ML estimates for possibly hypothetical materials (not calculations):

| crystal | symmetry | system | functional | IP [eV] |
|---|---|---|---|---|
| KO₄Tc | #88 | (100) face, from the bulk band edges | ML-r2SCAN | 8.05 |